Calculated results with some random noise added

[approximate HSE06] α-quartz silicon(IV) oxide (#154), Sn–O complex (Sn_Si–Oᵢ) (remark: the host may rearrange around Sn_Si–O_i(-1)): E(−/2−) - E_VBM = 4.45 eV
[approximate HSE06] indium gallium zinc oxide (InGaZnO₄) (#10), vacancy–H complex (V_In–Hᵢ), compositionally ordered alloy: E(−/2−) - E_VBM = 1.45 eV